ML-r²SCAN gives hexagonal MoC (P-6m2) a mean linear thermal expansion at 300 K of 4.0 ppm/K. ML-r²SCAN predicts that orthorhombic HgNbO3 (Pnma) has a mean linear thermal expansion at 300 K of 7.2 ppm/K.